Estimates from a network trained on simulations for possibly hypothetical materials.

compound & symmetry & theory & imaginary part of the dielectric function at 633 nm \\
\hline
GdScP2 & P4/mmm, no. 123 & ML-r²SCAN & 12.2 \\
YHf2Ge6Pd2Pt & Immm, no. 71 & ML-r²SCAN & 23.4 \\
VMnGeGa & F-43m & ML-r²SCAN & 20.3 \\
Zr4Ag4Cd3 & C2/m, no. 12 & ML-r²SCAN & 22.3 \\
Sr2Pd2Ag4P & I4/mmm & ML-r²SCAN & 13.3 \\
Y4Au2AsTe & P2/m, no. 10 & ML-r2SCAN+rVV10 & 6.6 \\
Sc4Nb12V3Si3 & Pmmm & ML-r²SCAN & 24.6 \\
Pd5Li & Cmmm, no. 65 & ML-r²SCAN & 18.1 \\
HfZr3U3Be3P10 & I4/mmm, no. 139 & ML-r²SCAN & 14.1 \\
BaLaInNiRh & Imm2 & ML-r²SCAN & 17.5 \\
TiCo2Rh & P4/mmm, no. 123 & ML-r²SCAN & 43.4 \\
Ti4CrIn3 & P4/mmm, no. 123 & ML-r²SCAN & 21.1 \\
Li3ZnF6 & R3, no. 146 & ML-r²SCAN & 1.1 \\
ScRhGeF & P4/nmm, no. 129 & ML-r²SCAN & 16.9 \\
Mg4ZnPd3 & P4/mmm, no. 123 & ML-r²SCAN & 10.3 \\
Sc7Tl10SbPd & P4mm, no. 99 & ML-r²SCAN & 20.9 \\